Surrogate-model predictions for real and hypothetical materials (not simulated directly)

Formula; Symmetry; Case; Method; Result
monoclinic BrCl2I3Rb6; C2/m; -; ML-r2SCAN+rVV10; hole effective mass 3.7 m_0
Y2MgMoO6; Pc; -; ML-r2SCAN+U; hole effective mass 11.2 m_0
monoclinic As3CrO35P10Sc3; C2/m; -; ML-r2SCAN+U; hole effective mass 25.9 m_0
orthorhombic HfLi2N4W; Pmn21; -; ML-r²SCAN; hole effective mass 1.40 m_0
FrAgCu2Cl4; P21; -; ML-r2SCAN+rVV10; hole effective mass 5.3 m_0
C10H13ClN4O; Cc; -; ML-r2SCAN+rVV10; hole effective mass 9.5 m_0
orthorhombic FGaS; Pnnm; -; ML-r2SCAN+rVV10; hole effective mass 1.39 m_0
rhombohedral Cr3Na3S8Si; R-3m; -; ML-r²SCAN; hole effective mass 2.52 m_0
monoclinic Cl10HfW3; C2/m; -; ML-r2SCAN+rVV10; hole effective mass 8.1 m_0
orthorhombic Be2Li2O9Si3; Pnma; -; ML-r²SCAN; hole effective mass 6.4 m_0
rhombohedral BeCaCl4IRb; R-3c; -; ML-r2SCAN+rVV10; hole effective mass 3.5 m_0
hexagonal MoO2S2W; P-6m2; -; ML-r2SCAN+rVV10; hole effective mass 0.95 m_0
orthorhombic F3NaZn; Cmcm; -; ML-r²SCAN; hole effective mass 3.5 m_0
Cd2Mg3InGa4As5S5; Pmm2; carriers: holes; ML-HSE06 with spin-orbit coupling where it matters, averaged at 300 K, over all directions; ⟨mh*⟩ (HSE06) 0.34 m_0
orthorhombic C10H8HgN6P2; Cmce; -; ML-r2SCAN+rVV10; hole effective mass 3.9 m_0
triclinic B6H16N6NiS2; P-1; -; ML-r2SCAN+rVV10; hole effective mass 9.7 m_0
tetragonal GeMg2P2Se; I-4m2; -; ML-r2SCAN+rVV10; hole effective mass 0.65 m_0
FrCs3As4S12; P42/m; -; ML-r2SCAN+rVV10; hole effective mass 2.67 m_0
monoclinic OSe3Zr2; Cc; -; ML-r2SCAN+rVV10; hole effective mass 0.67 m_0
triclinic B2Ca2CdO6; P-1; -; ML-r²SCAN; hole effective mass 2.57 m_0
TaTl3TeSe4S2; P-4; -; ML-r2SCAN+rVV10; hole effective mass 0.93 m_0
trigonal Cs2In2O7Sb2; P-3m1; -; ML-r²SCAN; hole effective mass 6.6 m_0
tetragonal CdF2Na2O; P4/nmm; -; ML-r2SCAN+rVV10; hole effective mass 1.34 m_0
orthorhombic Na2P2Ti; Ibam; -; an ML model of a calculation of effective masses (r2SCAN on HSE06's structure, without spin-orbit coupling); avg. mh* 0.53 m_0